Machine-learning estimates, not calculations

ML-estimated HSE06 predicts that the C-on-Mo substitution paired with N substituting for S at nearest-neighbour distance in 2H-MoS2 (P63/mmc) has a binding energy of the neutral pair of 0.31 eV.
surrogate HSE06 gives an extra, interstitial N atom beside a C atom at an interstitial site in monoclinic ZrO2 (P21/c) an association energy for C_i(+1) + N_i(0) → C_i–N_i(+1) of 2.48 eV.